Machine-learning estimates for possibly hypothetical materials (not first-principles results)

Crystal & Space group & Theory & Result \\
\hline
Zr6PaCrI4F10 & C2/c & ML-r2SCAN+rVV10 & ΔHf -2.67 eV/atom \\
La₆Ge₂Si & Immm & ML-r²SCAN & unscreened plasma frequency 1.45 eV \\